According to ML-r2SCAN, B2 Hf5 S2 Te2 [R-3m] has an ω_p of 2.72 eV.
At the ML-r2SCAN level, Na2 Ni3 O7 [P-1] (temperature: 300 K) shows an isotopically pure lattice thermal conductivity of 13.6 W/(m·K).
According to ML-HSE06 on a learned potential's paths, Be migration by the vacancy mechanism in BeS [P63mc] (charge: 2, path: the easiest) has a migration energy of 1.51 eV.
According to ML-r2SCAN, O7 Se1 Te1 V2 [P21] (remark: without LO-TO splitting) has a highest Γ-point phonon frequency of 970 cm⁻¹.
According to ML-r2SCAN+rVV10 with HSE06 band edges, I4/mmm OsAl2(001) on Ia-3 In2O3(100) has a valence-band offset (OsAl2 minus In2O3) of 2.68 eV.
According to ML-r2SCAN, a-La0.4Ta0.32Si0.28O1.96 (remark: a learned potential made the glass) has a static k value of 16.0.
According to ML-r2SCAN, the (110) surface of CsGaN3 [P21/c] has an ionization energy of 2.89 eV.
According to ML-r2SCAN+rVV10, Ag1 N9 Si6 Sr2 [P1] has an enthalpy of formation of -1.28 eV per atom.